Estimated by a model fitted to DFT

{"compound": "ferroelectric orthorhombic HfO2", "system": "first-neighbour pair formed by a single O interstitial and a single Al atom replacing Hf", "method": "ML-HSE06", "remark": "shallow levels aren't counted", "thermodynamic charge transition level (+1/0) from the valence band [eV]": 1.35}